Surrogate-model predictions

Formula	Method	Remark	Work of separation [J/m²]
β-W(110) grown on TiSi2(010) (Cmcm)	surrogate r²SCAN+rVV10	-	4.75
Al3Sc(111) in contact with HfSi2(101)	surrogate r²SCAN+rVV10	this method has passed no lab check, and failed one on pairs that react	2.29
orthorhombic BiVO4(001) grown on rhombohedral RbSmSe2(10-14)	surrogate r²SCAN+rVV10	-	0.66
cubic LaZn(100) grown on δ-NbN(100)	surrogate r²SCAN+rVV10	-	2.04
P4/nmm ZrS(001) on Pm-3m KZnF3(110)	surrogate r²SCAN+rVV10	this method failed a lab check: work of separation	0.76
body-centered tetragonal In(001) grown on rock-salt PaN(100)	surrogate r²SCAN+rVV10	-	1.51
trigonal TiSe2(0001) grown on trigonal Co2AlSi2(0001)	surrogate r²SCAN+rVV10	-	0.45
Fm-3m Pt(111) on P63/mmc Sr(10-10)	surrogate r²SCAN+rVV10	-	3.27